Estimates for ideal, clean interfaces

{"formula": "tetragonal K₂MgH₄ (001)/tetragonal BaSrTi₂O₆ (100) [perovskite (110)] interface", "xc": "ML-predicted r²SCAN+rVV10", "work of separation [J/m²]": 0.43}